Estimates, from a fitted model

# ML-estimated bandgap [eV]; ML-estimated highest zone-centre phonon frequency [wavenumbers]
TeMoO₄: 2.7, 870
Fe₆SiTe₆O₂₉: 2.7, 920
KLi₂Sb: 1.5, 340
La₂Sc₂WN₆: 1.7, 830
LiAlSi₁₄: 1.0, 520
Cs₂MgGe₂.₉₉Si₀.₀₁Se₈: 2.1, 370
RbV₂Cl₃O₁₃: 2.8, 1200
Zr₃Bi₂S₉: 1.4, 360
CsBiTeO: 1.0, 540
Er₄Se₃O₄: 1.8, 520
SrIn₂Se₄: 2.4, 240
Cd₀.₇₇Ga₀.₂₃O: 2.4, 510
NiH4NCl3: 3.4, 2200
Ca5Si2As6: 1.2, 420
EuZn₀.₂Cd₁.₈Sb₂: 0.48, 150
Mg₂InAgS₄: 2.8, 370
Li₀.₉₆Na₀.₀₄F: 12.4, 370
In0.1Ga0.93As0.07P0.9: 2.1, 380
Ga1.6In0.4Se3: 2.3, 300
Rb₀.₇₇Li₀.₂₃MgF₃: 10.9, 540
SmBiFe₂O₆: 1.8, 660
BaHo₃AgSe₄F₄: 2.4, 360
Na₅AgSn₂S₇: 2.5, 380
CsEu9(Zn2Se9)2: 1.4, 220
Zn₀.₅Cd₂.₅P₂: 0.8, 310
La₂IrO₅: 0.55, 680
Ba₀.₇Bi₂Ge₀.₃Te₄: 0.21, 150
NiSc₂Se₄: 0.75, 280
KSn₀.₄Ge₀.₆AsS₄: 2.2, 440
Rb₃PrF₆: 8.8, 410
Na3TaSe4: 2.5, 280
HgSiSb₂: 0.31, 340